# ML estimates for materials that may not exist

Formula; Theory; Remark; Energy of formation (E_form) [eV/atom]
amorphous La48Sc31Si21 oxide; ML-DFT-r2SCAN; a learned potential made the glass; -3.47
amorphous Y55As33Ti12 oxide; ML-DFT-r2SCAN; a learned potential made the glass; -3.09
amorphous Si66Ta25Mg9 oxide; ML-DFT-r2SCAN; a learned potential made the glass; -2.92
non-crystalline Si0.79Ta0.15Sc0.06O1.487N0.372; ML-DFT-r2SCAN; a learned potential made the glass; -2.50
amorphous Sb26Ga23As13Se38; ML-r2SCAN+D3; a learned potential made the glass; -0.28
amorphous Y58Si27Ta15 oxide; ML-DFT-r2SCAN; a learned potential made the glass; -3.44
amorphous La40Si38Al22 oxide; ML-DFT-r2SCAN; a learned potential made the glass; -3.33
non-crystalline Si0.68Mg0.25La0.07O1.005N0.473; ML-DFT-r2SCAN; a learned potential made the glass; -2.33
amorphous Si59Ti41 oxide; ML-DFT-r2SCAN; a learned potential made the glass; -2.94
a-Sb24As10Ga66; ML-r2SCAN+D3; a learned potential made the glass; -0.27
non-crystalline Ge34As5S40Te21; ML-r2SCAN+D3; a learned potential made the glass; -0.12
non-crystalline 59.2SiO2-16.9Y2O3-12.7Al2O3-11.3Ta2O5 (mol%); ML-DFT-r2SCAN; a learned potential made the glass; -3.17